Machine-learning estimates, not calculations

| Crystal | Symmetry | System | Method | Migration barrier [eV] |
|---|---|---|---|---|
| SiC (carborundum) | #186 | P$_{\mathrm{i}}$ migration, 4H, +5 charge state | ML-r2SCAN | 2.82 |